Predictions of a model fitted to DFT.

At the ML model of a learned potential level, amorphous Si56Al44 oxide shows a density of 2.42 g/cm³.
According to ML-r2SCAN+rVV10, the Ag_Hg–Hg_Ag double antisite in HgAg2SiSe4 [I-42m, no. 121] (charge: 0) has an energy to exchange two nearby atoms of 0.14 eV.
At the ML-r2SCAN on a learned potential's paths level, Fe migration by the vacancy mechanism in Fe3Al [Pm-3n] (path: the easiest) shows a migration barrier of 0.72 eV.
According to ML-r2SCAN+U, monoclinic double perovskite MnSr2TeO6 (at 300 K) has an isotopically pure lattice thermal conductivity of 2.79 W/(m K).
According to ML-r²SCAN, the ReW3Th2 (311) surface [P4_332, no. 212] has a surface energy of 2.32 J/m².
At the ML-HSE06 + spin-orbit coupling level, In0.625Ga0.375As/Al0.9375Ga0.0625As0.1875Sb0.8125 on InP(110) (remark: this method failed a lab check) shows an electron barrier from the first layer into the second of 0.81 eV.
According to ML-r²SCAN, NaYTiO4 [Pnma] has an electronic permittivity of 3.57.
At the ML-r2SCAN, quasi-harmonic to first order level, CaK6Cl8 [Fm-3m, no. 225] shows a mean linear thermal expansion at 300 K by r2SCAN of 31.9 10⁻⁶/K.
According to ML-r2SCAN+rVV10, Re(0001) on a RuO2(101) substrate (remark: this method failed a lab check) has a work of separation of 3.42 J/m².
At the ML-r2SCAN+rVV10 level, a film of cubic In2O3(100) on rhombohedral BaSnF6(11-20) (remark: this method failed a lab check) shows a work of separation of 0.92 J/m².
At the ML model of a dielectric-dependent hybrid + spin-orbit coupling level, the KTaO3/YGaxLu1−xO3 (x = 0.25) heterojunction (substrate: YGa0.25Lu0.75O3(001)) (remark: this method failed a lab check) shows a hole barrier from the first layer into the second of -0.36 eV.
At the ML-r2SCAN+rVV10 level, the (10-13) surface of Li4Ho3ScTe8 [P-3m1] shows a surface energy of 0.54 J/m².
According to ML-r2SCAN+U, the (100) surface of Cu2Ta4O11 [C2/c] has a surface energy of 1.12 J/m².
At the ML-PBEsol level, AlCo2Zr2 [Immm, no. 71] shows a shear modulus of 53 GPa.
At the ML-r²SCAN level, NiNa4O4 [I4/mmm, no. 139] shows a hole mass of 6.0 m_e.
According to ML-r2SCAN+rVV10 with HSE06 band edges, Au(001) on La2O3(0001) (A-type sesquioxide structure) has an electron barrier of 3.03 eV.
According to ML-r2SCAN with HSE06's shift, amorphous aluminum hafnium silicon oxide (Hf/(Al+Hf+Si) = 0.34, Si/(Al+Hf+Si) = 0.26) (remark: a learned potential made the glass; this method failed a lab check) has a predicted Tauc gap of 5.97 eV.
According to ML-DD-RSH-CAM, Ge on Si's site in SiGeO4 [I41md] (remark: further charges may be stable) has a transition level above valence band (+1/0) of 1.08 eV.
According to ML-r²SCAN, Au3Pd7Ga10In6Ba2 [P-3m1, no. 164] has a predicted band gap of 0.00 eV.
According to ML-r²SCAN, the (101) surface of Sr4V4O11 [Amm2] has a work function of 2.86 eV.
According to ML-r²SCAN, RbGaSi7Bi2 [P2_1/c, no. 14] has a mean lattice thermal conductivity with one isotope of each element at 300 K by the Boltzmann equation in r2SCAN of 4.0 W/(m K).
At the ML-r2SCAN+rVV10 level, C12H10N2O4Se [P-1] shows a formation energy of -0.17 eV per atom.
According to ML-r2SCAN with HSE06 band edges, Hf-site Al in ZrHf3O8 [I-42m, no. 121] (in the growth that favours it most) (remark: further charges may be stable) has a formation energy with Fermi level in mid gap of 0.18 eV.
At the ML-r2SCAN+rVV10 level, ThZn2Ba2Se5 [C2/m, no. 12] (remark: without LO-TO splitting) shows a highest zone-center phonon of 228 cm⁻¹.
At the ML-r²SCAN level, FeLi2Rb2H6 [C2/c, no. 15] shows an electronic permittivity by r2SCAN of 3.29.
At the ML-r2SCAN with HSE06 band edges level, Zn-site Cu in Zn2GeSiN4 [I-4, no. 82] (remark: further charges may be stable) shows a transition level above valence band (0/-1) of 2.29 eV.
According to ML-r2SCAN+rVV10, Ir(111) on a TaN-terminated Ta2N(10−11) substrate (remark: this method failed a lab check) has a work of separation of 3.78 J/m².
At the ML-r²SCAN level, In4PdNiBa2 [R-3m, no. 166] shows a plasma frequency of 3.64 eV.
According to ML-r²SCAN, Tc3Nb on amorphous HfSiO4 (remark: a learned potential made the glass) has a unrelaxed work of separation of 1.75 J/m².
At the ML-r2SCAN and r2SCAN+rVV10 level, K2S2 [P-62m, no. 189] shows a static dielectric constant of 5.08.
At the ML-HSE06+D3 level, IrSe6Br3 [R-3c, no. 167] shows a formation energy of -0.24 eV per atom.
According to ML-r²SCAN, a neutral S vacancy in Na2NpTiS4 [P2/m] (S-rich) has a formation energy of 4.21 eV.